a-(HfO₂)₀.₄₀₄(SrO)₀.₂₆₆(SiO₂)₀.₂₆₆(Ta₂O₅)₀.₀₆₄ by ML-r2SCAN with HSE06's shift (remark: a learned potential made the glass; this method failed a lab check) → predicted Tauc gap 5.4 eV
a-Ga₃₃Ta₁₅Te₃₄S₁₈ (at.%) by ML-r2SCAN with HSE06's shift (remark: a learned potential made the glass; this method failed a lab check) → predicted Tauc gap 1.3 eV
a-(P₂O₅)₀.₅₄₂(SiO₂)₀.₃₃₃(Ta₂O₅)₀.₁₂₅ by ML-r2SCAN with HSE06's shift (remark: a learned potential made the glass; this method failed a lab check) → predicted Tauc gap 5.3 eV
a-(SnO₂)₀.₅₄₉(WO₃)₀.₃₀₉(Al₂O₃)₀.₁₄₃ by ML-r2SCAN with HSE06's shift (remark: a learned potential made the glass; this method failed a lab check) → predicted Tauc gap 3.8 eV
a-Hf₀.₇₂La₀.₁₄Y₀.₁₄O₁.₂₆₂N₀.₃₉₉ by ML-r2SCAN with HSE06's shift (remark: a learned potential made the glass; this method failed a lab check) → predicted Tauc gap 3.8 eV
amorphous In44W33Ga14Sn9 oxide by ML-r2SCAN with HSE06's shift (remark: a learned potential made the glass; this method failed a lab check) → predicted Tauc gap 3.8 eV
a-Ge₆Te₅₀S₄₄ (at.%) by ML-r2SCAN with HSE06's shift (remark: a learned potential made the glass; this method failed a lab check) → predicted Tauc gap 0.8 eV
a-Si₀.₅B₀.₄₄Hf₀.₀₆O₀.₇₁₂N₀.₇₁₂ by ML-r2SCAN with HSE06's shift (remark: a learned potential made the glass; this method failed a lab check) → predicted Tauc gap 4.5 eV